Estimates for ideal, clean interfaces

* P63/mmc Re(0001)/I4/mcm Co2B(101): ML-estimated r²SCAN+rVV10 work of separation 5.2 J/m²
* R-3m SrUO4(01-12)/Pnnm Bi2O2S(110): ML-estimated r²SCAN+rVV10 work of separation 0.54 J/m²